# Approximate values from a learned model for real and hypothetical materials

Calculations on a Se(i) center in MgSe (F-43m) with ML-r²SCAN with HSE06 band edges (remark: further charges may be stable) yield a (0/+) thermodynamic transition level above the valence band edge of 0.71 eV.
Calculations on a V(Ge) center in FeNa2GeS4 (I-4) with ML-DD-RSH-CAM (remark: further charges may be stable) yield a (0/+) thermodynamic transition level above the valence band edge of 1.24 eV.
With ML-HSE06, we obtain for a Ni(i) center in ordered CdSn0.5Ge0.5As2 (I-4) (remark: further charges may be stable) a (0/+) thermodynamic transition level above the valence band edge of 0.19 eV.
With ML-r²SCAN+rVV10 with HSE06 band edges, we obtain for a Sn(Hg) center in SnHgCu2S4 (I-4) (remark: further charges may be stable) a (0/+) thermodynamic transition level above the valence band edge of 0.66 eV.
Calculations on interstitial H in CuHg2GaSe4 (I-4) with ML-HSE06 (remark: further charges may be stable) yield a (0/+) thermodynamic transition level above the valence band edge of 0.48 eV.
With ML-HSE06, we obtain for a F(O) center in Ta3LaO9 (C2/m) (remark: further charges may be stable) a (0/+) thermodynamic transition level above the valence band edge of 3.86 eV.
With ML-HSE06, we obtain for a Cr(Cu) center in alpha-Cu2BaSe2 (remark: further charges may be stable) a (0/+) thermodynamic transition level above the valence band edge of 0.52 eV.
With ML-r²SCAN with HSE06 band edges, we obtain for a Sb(Ge) center in Ca2Ge3O8 (C2/m) (remark: further charges may be stable) a (0/+) thermodynamic transition level above the valence band edge of 4.37 eV.
With ML-r²SCAN with HSE06 band edges, we obtain for a Sc(Bi) center in BiCoZr (F-43m) (remark: further charges may be stable) a (0/+) thermodynamic transition level above the valence band edge of 0.33 eV.
Calculations on a V(O) center in In3SbWO10 (P-1) with ML-HSE06 (remark: further charges may be stable) yield a (0/+) thermodynamic transition level above the valence band edge of 3.09 eV.
With ML-DD-RSH-CAM, we obtain for a P(Si) center in AlHfSr6SiP5 (P1) (remark: further charges may be stable) a (0/+) thermodynamic transition level above the valence band edge of 1.07 eV.
With ML-r²SCAN with HSE06 band edges, we obtain for an As(Si) center in MgCu2SiSe3S (Cm) (remark: further charges may be stable) a (0/+) thermodynamic transition level above the valence band edge of 1.07 eV.
With ML-r²SCAN+rVV10 with HSE06 band edges, we obtain for S on P's site in SrLaP2 (P-62m) (remark: further charges may be stable) a (0/+) thermodynamic transition level above the valence band edge of 0.61 eV.
With ML-HSE06, we obtain for a V(Ga) center in ordered Sc0.5Ga0.5N (Pmc21) (remark: further charges may be stable) a (0/+) thermodynamic transition level above the valence band edge of 1.35 eV.
With ML-HSE06, we obtain for a Dy(Cd) center in ordered CdGe0.5Si0.5P2 (I-4) (remark: further charges may be stable; 4f levels left out) a (0/+) thermodynamic transition level above the valence band edge of 1.89 eV.
Calculations on a Ti(Er) center in ErRbS2 (R-3m) with ML-r²SCAN with HSE06 band edges (remark: further charges may be stable; 4f levels left out) yield a (0/+) thermodynamic transition level above the valence band edge of 1.75 eV.